ML-DFT (r2SCAN) predicts that Mo3U2HfCa6N12 in P3, no. 143 has an electrical resistivity at 300 K of 107 micro-ohm cm.

ML-DFT (r2SCAN) gives YMg4Zr2C2 in Cmmm an electrical resistivity at 300 K of 21.7 micro-ohm cm.

ML-PBEsol with spin–orbit coupling gives PdS2 in Immm, no. 71 an electrical resistivity at 300 K of 39.6 micro-ohm cm.

ML-DFT-PBEsol gives Mo3Zr3EuS8 in P-1, no. 2 an electrical resistivity at 300 K of 155 micro-ohm cm.